Machine-learning estimates, not calculations

When Pd hopping between interstitial positions in hexagonal BN (+2 charge state) is calculated with ML-predicted r2SCAN, the migration barrier is 0.43 eV. We ran ML-estimated HSE06 on interstitial Fe next to interstitial Ni in zinc-blende CdTe (F-43m) (remark: shallow levels aren't counted) and found that its ε(+2/+1) − Ev is 0.41 eV.